# A fitted model's guesses

With ML-r2SCAN+rVV10, we obtain for RbYCdS₃ in Cmcm (T/K = 300) a kL (no isotope scattering) of 1.7 W/(m·K).

With ML-r²SCAN, we obtain for TiSi₂Pd₃O₉ in P2₁ (T/K = 300) a kL (no isotope scattering) of 7 W/(m·K).

Calculations on Ca₃Mg₂Bi₁₀O₂₀ in C2/m (T/K = 300) with ML-r2SCAN+U yield a kL (no isotope scattering) of 1.6 W/(m·K).

With ML-r2SCAN+rVV10, we obtain for Rb₄Re₆S₁₃ in C2/m an isotopically pure average lattice thermal conductivity at 300 K (r2SCAN, BTE) of 1.8 W/(m·K).

Calculations on Zn₄CdS₅ in R3m with ML-r2SCAN+rVV10 yield an isotopically pure average lattice thermal conductivity at 300 K (r2SCAN, BTE) of 12 W/(m·K).

With ML-r2SCAN+rVV10, we obtain for CsCaGeTe₃ in P-31m (temperature: 300) an isotopically pure average lattice thermal conductivity at 300 K (r2SCAN, BTE) of 0.9 W/(m·K).

With ML-r2SCAN+rVV10, we obtain for Rb₆PtGe₂S₈ in P-1 an isotopically pure average lattice thermal conductivity at 300 K (r2SCAN, BTE) of 0.6 W/(m·K).

Calculations on In2SbP in Pmn21 with ML-r²SCAN yield an isotopically pure average lattice thermal conductivity at 300 K (r2SCAN, BTE) of 13 W/(m·K).

With ML-r²SCAN, we obtain for CsLaSe₂ in R-3m (T/K = 300) a kL (no isotope scattering) of 2.4 W/(m·K).

With ML-r²SCAN, we obtain for ZnCdCoTe₂Se in Cm an isotopically pure average lattice thermal conductivity at 300 K (r2SCAN, BTE) of 6 W/(m·K).

Calculations on Rb₂Nb₂Te₃Se₃ in P2₁/m with ML-r2SCAN+rVV10 yield an isotopically pure average lattice thermal conductivity at 300 K (r2SCAN, BTE) of 0.7 W/(m·K).

With ML-r²SCAN, we obtain for CdSc₂Se₄ in Fd-3m (T/K = 300) a kL (no isotope scattering) of 5 W/(m·K).

With ML-r²SCAN, we obtain for Ce3RaCrS7 in P63 (at 300 K) a kL (no isotope scattering) of 1.4 W/(m·K).

Calculations on CuRhSe₂S₂ in P2₁/c (T/K = 300) with ML-r²SCAN yield a kL (no isotope scattering) of 8 W/(m·K).

Calculations on BiPO₄ in P2₁3 (T/K = 300) with ML-r²SCAN yield a kL (no isotope scattering) of 1.3 W/(m·K).

With ML-r2SCAN+rVV10, we obtain for CsFe₂S₃ in Cmcm (T/K = 300) a kL (no isotope scattering) of 2.3 W/(m·K).

Calculations on BPSeS₂ in P1 (temperature: 300) with ML-r2SCAN+rVV10 yield an isotopically pure average lattice thermal conductivity at 300 K (r2SCAN, BTE) of 8 W/(m·K).

Calculations on PtTi₂(P₂S₆)₂ in C2 (T/K = 300) with ML-r²SCAN yield a kL (no isotope scattering) of 2.4 W/(m·K).

With ML-r2SCAN+rVV10, we obtain for Cs₂Rb₃Al₁₀Si₅As₅ in P-3m1 (temperature: 300) an isotopically pure average lattice thermal conductivity at 300 K (r2SCAN, BTE) of 4 W/(m·K).

Calculations on Sc₂Si₂O₇ in P2₁/m with ML-r²SCAN yield an isotopically pure average lattice thermal conductivity at 300 K (r2SCAN, BTE) of 8 W/(m·K).

With ML-r2SCAN+rVV10, we obtain for YSb3Se6 in Pmn21 (temperature: 300) an isotopically pure average lattice thermal conductivity at 300 K (r2SCAN, BTE) of 0.9 W/(m·K).

With ML-r²SCAN, we obtain for Li5AuO4 in C2/m (at 300 K) a kL (no isotope scattering) of 7 W/(m·K).

With ML-r2SCAN+rVV10, we obtain for Y₇As₃Se₆ in P-31m (T/K = 300) a kL (no isotope scattering) of 5 W/(m·K).

With ML-r2SCAN+D4, we obtain for InSiW₂Se₅S₂ in P-31m an isotopically pure average lattice thermal conductivity at 300 K (r2SCAN, BTE) of 14 W/(m·K).

Calculations on TiHgS₃O₁₀ in P1 (T/K = 300) with ML-r2SCAN+U yield a kL (no isotope scattering) of 0.8 W/(m·K).

Calculations on CaCoAs₂O₇ in P2₁/c (T/K = 300) with ML-r2SCAN+U yield a kL (no isotope scattering) of 2.3 W/(m·K).

Calculations on ZnTeO₄ in Cmcm (T/K = 300) with ML-r²SCAN yield a kL (no isotope scattering) of 5 W/(m·K).

With ML-r²SCAN, we obtain for Gd₃Sc₁₃O₂₄ in C2 (T/K = 300) a kL (no isotope scattering) of 8 W/(m·K).

With ML-r²SCAN, we obtain for AlSbO4 in P2/c an isotopically pure average lattice thermal conductivity at 300 K (r2SCAN, BTE) of 24 W/(m·K).

With ML-r²SCAN, we obtain for Ce₂YPaO₈ in P-4 an isotopically pure average lattice thermal conductivity at 300 K (r2SCAN, BTE) of 6 W/(m·K).

Calculations on La2TiSrO6 in R3 (at 300 K) with ML-r²SCAN yield a kL (no isotope scattering) of 2.7 W/(m·K).

Calculations on RbH₆(BO₃)₂F in Pnma (T/K = 300) with ML-r²SCAN yield a kL (no isotope scattering) of 1.1 W/(m·K).